Estimated by a model fitted to DFT

cubic Fe3O4 (111) on top of cubic MgPd (111) by ML-r2SCAN+rVV10 => work of separation 2.12 J m-2
tetragonal WSi2 (110) on top of hexagonal YB2 (10-10) by ML-r2SCAN+rVV10 => work of separation 4.59 J m-2
cubic YbHg (110) on top of cubic LuNiSb (110) by ML-r2SCAN+rVV10 (remark: this method failed a lab check: work of separation) => work of separation 2.04 J m-2
R-3m Ba3As2O8(0001) on P42/ncm AuBr(001) by ML-r2SCAN+rVV10 => work of separation 0.22 J m-2
tetragonal CoPt (100) on top of tetragonal BaNb7O9 (001) by ML-r2SCAN+rVV10 => work of separation 1.84 J m-2
tetragonal ZnF2 (100) on top of tetragonal TeO2 (101) by ML-r2SCAN+rVV10 => work of separation 0.6 J m-2
Cmcm VB(010) on F-43m ScNiSb(100) by ML-r2SCAN+rVV10 (remark: this method failed a lab check: work of separation) => work of separation 3.19 J m-2
rhombohedral KPrO2 (10-14) on top of rhombohedral Sb2Te3 (0001) by ML-r2SCAN+rVV10 => work of separation 0.45 J m-2
Fm-3m PbSe(100) on Pmn21 Cu2ZnSiS4(010) by ML-r2SCAN+rVV10 => work of separation 0.36 J m-2
fcc Al (111) on top of tetragonal BaMoO4 (112) by ML-r2SCAN+rVV10 (remark: this method failed a lab check: work of separation) => work of separation 0.65 J m-2
InSe (0001) [P63/mmc] on top of trigonal SrMg2N2 (10-11) by ML-r2SCAN+rVV10 => work of separation 0.42 J m-2
tetragonal TaP (101) on top of monoclinic Zn2V2O7 (110) by ML-r2SCAN+rVV10 (remark: this method failed a lab check: work of separation) => work of separation 1.69 J m-2